At the ML-r2SCAN level, monoclinic Mg$_{2}$Rh$_{2}$Pd (space group C2/m) shows a rms Fermi velocity of 3.5 ×10⁵ m/s.